Estimates for ideal, clean interfaces

[ML-estimated r²SCAN+rVV10] P6/mmm YGa2(0001) on a Fm-3m Pd(100) substrate: interfacial work of separation = 4.1 J m-2
[ML-estimated r²SCAN+rVV10] Ibam Ba2ZnSb2(010) on Pnma BaBr2(100): interfacial work of separation = 0.4 J m-2
[ML-estimated r²SCAN+rVV10] I4/mmm MoSi2(001) on a Pnma TiB(210) substrate: interfacial work of separation = 4.3 J m-2
[ML-estimated r²SCAN+rVV10] P63/mmc Hf(10-11) on a P-62m Pd2Si(11-21) substrate: interfacial work of separation = 4 J m-2
[ML-estimated r²SCAN+rVV10] Ca(111) bonded to N-terminated ε-Fe2N-type Ta2N(0001) (remark: this method has passed no lab check, and failed one on pairs that react): interfacial work of separation = 2.6 J m-2
[ML-estimated r²SCAN+rVV10] P42/mnm TaO2(100) on a Cmcm CrB(010) substrate: interfacial work of separation = 3.5 J m-2
[ML-estimated r²SCAN+rVV10] Pm-3m YZn(111) on Fd-3m LuRh2(111): interfacial work of separation = 4.6 J m-2
[ML-estimated r²SCAN+rVV10] P6222 TaGe2(10-10) on an I4/mmm Ba2SnO4(001) substrate (remark: this method failed a lab check: work of separation): interfacial work of separation = 1.7 J m-2
[ML-estimated r²SCAN+rVV10] Fm-3m Pd(100) on a P4/nmm BaHCl(101) substrate (remark: this method failed a lab check: work of separation): interfacial work of separation = 1.4 J m-2
[ML-estimated r²SCAN+rVV10] P-421c Pd4S(001) on Pm-3m HoHg(100): interfacial work of separation = 4.4 J m-2
[ML-estimated r²SCAN+rVV10] P6/mmm YGa2(11-20) on an Imm2 Cu2GeTe3(010) substrate: interfacial work of separation = 1.4 J m-2
[ML-estimated r²SCAN+rVV10] Fm-3m Au(100) on an I4/mcm Hf2Si(101) substrate: interfacial work of separation = 3.6 J m-2